Approximate values from a learned model for materials that may not exist.

Calculations on the (1 0 1) surface plane of Ge9O10 (P-1, triclinic) with ML-r2SCAN+U+rVV10 yield a VBM depth below vacuum of 5.51 eV.

With ML-r2SCAN+rVV10, we obtain for the (01-15) surface of YScBi6Te12 (R-3m) a VBM depth below vacuum of 5.16 eV.

With ML-r2SCAN, we obtain for the (0 1 0) surface plane of Al2Cu5Hg2O12 (P-1, triclinic) a VBM depth below vacuum of 6.37 eV.

With ML-r2SCAN+rVV10, we obtain for the (10-10) surface plane of AlH3MoO6 (P6_3, hexagonal) a VBM depth below vacuum of 8.08 eV.

With ML-r2SCAN+rVV10, we obtain for the (10-14) surface of KAcS2 (R-3m) a VBM depth below vacuum of 4.82 eV.

With ML-r2SCAN+U, we obtain for the (1 0 0) surface plane of Fe3Ge2O8 (Cmce, orthorhombic) a VBM depth below vacuum of 6.27 eV.

Calculations on the (0 1 1) surface plane of AcO6TaTi (C2, monoclinic) with ML-r2SCAN yield a VBM depth below vacuum of 6.90 eV.

With ML-r2SCAN, we obtain for the (120) surface of Mg6PdO8 (Cmcm) a VBM depth below vacuum of 5.27 eV.

With ML-r2SCAN+rVV10, we obtain for the (0001) surface plane of ordered GaAs0.8P0.2 (R3m, rhombohedral) a VBM depth below vacuum of 5.20 eV.

Calculations on the (10-1) surface of Na3AlF6 (C2/m) with ML-r2SCAN yield a VBM depth below vacuum of 8.04 eV.

Calculations on the (10-1) surface of AlTiTaN4 (P21/c) with ML-r2SCAN yield a VBM depth below vacuum of 5.11 eV.

Calculations on the (0 1 0) surface plane of AlAuF8 (P-1, triclinic) with ML-r2SCAN+rVV10 yield a VBM depth below vacuum of 10.01 eV.